All results below come from a machine-learned surrogate that estimates what the named method would give; none is a calculation or measurement. Some random noise has been added.

Turning to the Sn(100)/B-ended ScB2(11-21) (aluminium diboride structure) junction incorporating S at a coverage of 1.17 ML (remark: this method has passed no lab check, and failed one on pairs that react), the ML-estimated r2SCAN+rVV10 separation energy per unit area (after relaxation, impurity kept on the side that minimizes the energy) amounts to 0.6 J m⁻².
With ML-estimated DFT-HSE06, the binding energy (positive if they attract) (between neutral defects) for B on Ge's site next to interstitial Ru in diamond-cubic Ge (Fd-3m) is about 1.1 eV.
Based on ML-estimated DFT-HSE06, the interstitial detachment energy (cost of moving the added interstitial far from the cluster, all species neutral) for an extra Ni atom between lattice sites added to a monovacancy with two Ga substituted in its first shell in diamond-cubic germanium (No. 227) is estimated at 2.80 eV.
Result for a complex of one vacancy and one Al on adjoining lattice sites in Si after capturing an extra vanadium atom between lattice sites, ML-estimated DFT-HSE06 level, interstitial trapping energy (energy before capture minus energy after, neutral charge states throughout): 2.6 eV.
